Machine-learning estimates, not calculations

estimated r2SCAN+rVV10 predicts that a Fd-3m Pd13Te3(111)/Fd-3m YPt2(111) stack has a work of separation of 4.06 J/m². estimated r2SCAN+rVV10 predicts that a Pm-3m ScPt3(100)/P6_3/mmc Mg(0001) stack has a work of separation of 3.84 J/m². estimated r2SCAN+rVV10 predicts that a P6_3/mmc Hf(0001)/C2/m Nb6C5(11-1) stack has a work of separation of 5.11 J/m². estimated r2SCAN+rVV10 predicts that a Pnma BaI2(101)/P4_2/nmc HfO2(100) stack has a work of separation of 0.74 J/m². estimated r2SCAN+rVV10 gives Cmcm HfGe2(010) on Pbcn Rh2S3(100) (remark: this method failed a lab check: work of separation) a work of separation of 2.42 J/m². estimated r2SCAN+rVV10 gives a F-43m CdTe(110)/P4_2/mnm MnF2(100) stack a work of separation of 0.44 J/m². estimated r2SCAN+rVV10 predicts that a Pnma PtSi(011)/P6_3/mmc Ti3SiC2(0001) stack has a work of separation of 4.09 J/m². estimated r2SCAN+rVV10 gives a Fm-3m Co2MnSi(111)/Cmcm ZrTe5(010) stack a work of separation of 1.86 J/m².